Surrogate-model predictions for possibly hypothetical materials (not simulated directly)

Sm2CoCrO6 in P21/c, monoclinic was studied in ML-r2SCAN+U (remark: without LO-TO splitting), where its highest zone-center phonon equals 676 cm-1.

The (102) surface of BeCdSi2Sb4 in I-4 was studied in ML-r2SCAN, where its surface energy equals 0.60 J/m2.